Estimated by a model fitted to DFT

## film of CoAl(110) [Pm-3m] on GdScO$_3$(100) [Pnma]
ML-r2SCAN+rVV10 results
remark: this method failed a lab check: work of separation
separation work: 1.51 J/m2

## film of Ba$_3$SnO(100) [Pm-3m] on SiO$_2$(001) [I-42d]
ML-r2SCAN+rVV10 results
remark: this method failed a lab check: work of separation
separation work: 2.19 J/m2

## film of TiAl$_3$(001) [I4/mmm] on Bi$_2$SiO$_5$(100) [Cmc2$_1$]
ML-r2SCAN+rVV10 results
remark: this method failed a lab check: work of separation
separation work: 3.49 J/m2

## film of CuMnAs(001) [P4/nmm] on BaHI(001) [P4/nmm]
ML-r2SCAN+rVV10 results
remark: this method failed a lab check: work of separation
separation work: 0.45 J/m2

## film of Ti$_5$Si$_3$(10-10) [P6$_3$/mcm] on Cr$_3$C(010) [Pnma]
ML-r2SCAN+rVV10 results
separation work: 5.15 J/m2

## film of ZrPtGe(001) [Pnma] on Ca(100) [Fm-3m]
ML-r2SCAN+rVV10 results
separation work: 2.81 J/m2

## Re(0001) on top of ZrSi(210) (FeB type)
ML-r2SCAN+rVV10 results
remark: this method has passed no lab check, and failed one on pairs that react
ideal work of separation (W$_{sep}$): 3.63 J/m2

## film of WSi$_2$(001) [I4/mmm] on CaTi$_2$O$_4$(001) [Cmcm]
ML-r2SCAN+rVV10 results
separation work: 2.17 J/m2

## film of HoAuSn(110) [F-43m] on Y$_6$WO$_{12}$(01-12) [R-3]
ML-r2SCAN+rVV10 results
separation work: 1.81 J/m2

## film of FeRh(110) [Pm-3m] on Sr$_2$Nb$_5$O$_9$(001) [P4/mmm]
ML-r2SCAN+rVV10 results
separation work: 2.06 J/m2

## film of Ta$_2$GaC(0001) [P6$_3$/mmc] on LiC(011) [Immm]
ML-r2SCAN+rVV10 results
remark: this method failed a lab check: work of separation
separation work: 2.55 J/m2

## film of HfSi$_2$(010) [Cmcm] on AgInSe$_2$(101) [I-42d]
ML-r2SCAN+rVV10 results
remark: this method failed a lab check: work of separation
separation work: 1.83 J/m2

## Cu$_3$Au(111) on top of Ti$_2$N(101) (anti-rutile type)
ML-r2SCAN+rVV10 results
remark: this method has passed no lab check, and failed one on pairs that react
ideal work of separation (W$_{sep}$): 2.91 J/m2

## film of LaH$_2$(111) [Fm-3m] on BeS(111)A [F-43m]
ML-r2SCAN+rVV10 results
remark: this method failed a lab check: work of separation
separation work: 1.33 J/m2

## Fm-3m NdSe(100) on P4/nmm TmOI(001)
ML-r2SCAN+rVV10 results
remark: this method failed a lab check: work of separation
separation work: 0.55 J/m2

## Zn(0001) on top of AlF$_3$(10−10) (rhombohedral trifluoride type)
ML-r2SCAN+rVV10 results
remark: this method failed a lab check: a work of adhesion's change between two substrates
ideal work of separation (W$_{sep}$): 0.2 J/m2